Estimated by a model fitted to DFT

| crystal | symmetry | system | theory | remark | result |
|---|---|---|---|---|---|
| monoclinic ZrO2 | P21/c | Mo on Zr's site next to interstitial C | ML-predicted HSE | shallow levels aren't counted | transition level above valence band (+5/+4) 2.26 eV |
| corundum (Al2O3) | - | (Li_Al + Sn_Al) complex | ML-HSE | - | binding energy (positive if they attract) (Li_Al(0) + Sn_Al(+1) → Li_Al–Sn_Al(+1)) 0.45 eV |
| 4H-SiC | #186 | interstitial Mn (Mn_i) diffusion, q = +2 | ML-predicted HSE | - | migration barrier 2.94 eV |
| polar orthorhombic HfO2 | #29 | interstitial Co (Co_i) diffusion, q = +1 | ML-predicted r²SCAN | - | migration barrier 1.98 eV |
| diamond cubic Si | #227 | (Cl_Si + Sb_Si) complex | ML-HSE | - | binding energy (positive if they attract) (Cl_Si(+1) + Sb_Si(+1) → Cl_Si–Sb_Si(+2)) 0.56 eV |
| zinc-blende GaAs | #216 | interstitial S (S_i) diffusion, q = -2 | ML-estimated HSE | - | migration barrier 1.13 eV |